Surrogate-model predictions for real and hypothetical materials (not calculations).

ML-r2SCAN, against HSE06's band edges run on BeGaAlO4 (space group Imma), interstitial Cu finished: defect's deepest level, from the nearer band edge = 2.01 eV
ML-r2SCAN, against HSE06's band edges run on cobalt (space group Cmcm), substitutional vanadium finished: defect's deepest level, from the nearer band edge = 0.64 eV
ML-r2SCAN, against HSE06's band edges run on Y2MgSnO6 (space group P21/c), palladium interstitial (Pd_{i}) finished: defect's deepest level, from the nearer band edge = 2.52 eV
ML-r2SCAN, against HSE06's band edges run on magnesium orthovanadate (space group Cmce), lithium incorporated on the magnesium sublattice (Li_{Mg}) finished: defect's deepest level, from the nearer band edge = 1.01 eV
ML-r2SCAN, against HSE06's band edges run on PbPtTeO6 (space group P-31c), phosphorus incorporated on the oxygen sublattice (PO) finished: defect's deepest level, from the nearer band edge = 1.41 eV
ML-r2SCAN, against HSE06's band edges run on Li2BeCl4 (space group Pnma), hydrogen interstitial (H_{i}) finished: defect's deepest level, from the nearer band edge = 3.55 eV
ML-r2SCAN+rVV10, against HSE06's band edges run on Bi2HgTe4 (space group R-3m), tellurium vacancy (VTe) finished: defect's deepest level, from the nearer band edge = 0.251 eV
ML-r2SCAN, against HSE06's band edges run on scandium arsenate (space group P2/c), hydrogen interstitial (H_{i}) finished: defect's deepest level, from the nearer band edge = 0.88 eV
ML-r2SCAN+rVV10, against HSE06's band edges run on BiAsO3 (space group P21/c), Ge on As's site finished: defect's deepest level, from the nearer band edge = 1.56 eV
ML-r2SCAN, against HSE06's band edges run on Cs2PtSi5Se4S8 (space group I4/mcm), phosphorus incorporated on the sulfur sublattice (PS) finished: defect's deepest level, from the nearer band edge = 1.27 eV
ML-r2SCAN+rVV10, against HSE06's band edges run on Cu2Ga2Te3S (space group C2), Ni on Cu's site finished: defect's deepest level, from the nearer band edge = 0.465 eV
ML-r2SCAN+rVV10, against HSE06's band edges run on Na2(SeO3)2(SeO4) (space group Cmc21), N on O's site finished: defect's deepest level, from the nearer band edge = 2.15 eV
ML-r2SCAN+rVV10, against HSE06's band edges run on Ba2Cu2S3 (space group C2/m), interstitial Zn finished: defect's deepest level, from the nearer band edge = 0.59 eV
ML-r2SCAN+rVV10, against HSE06's band edges run on uzonite (tetraarsenic pentasulfide), hydrogen interstitial (H_{i}) finished: defect's deepest level, from the nearer band edge = 1.11 eV
ML-r2SCAN, against HSE06's band edges run on Li3SiS (space group R-3m), antisite silicon on the sulfur sublattice (SiS) finished: defect's deepest level, from the nearer band edge = 0.59 eV
ML-r2SCAN, against HSE06's band edges run on H9C13BrN8 (space group Cm), interstitial P finished: defect's deepest level, from the nearer band edge = 1.76 eV